{"compound": "NiAl/Ge(111)", "method": "ML-r2SCAN", "interface energy [J/m²]": 1.1}
{"compound": "amorphous Zr72Hf16Cu12 oxide", "method": "ML-r2SCAN+rVV10", "remark": "a learned potential made the glass", "formation energy [eV/atom]": -3.5}
{"compound": "(110) cubic Cu₂AgSn surface", "space_group": "No. 225", "method": "ML-BEEF-vdW, on RPBE's structures", "adsorption energy of H by BEEF-vdW [eV]": 0.0}
{"compound": "ZrBi/4H-SiC(0001̄)", "method": "ML-r2SCAN", "interface energy [J/m²]": 1.6}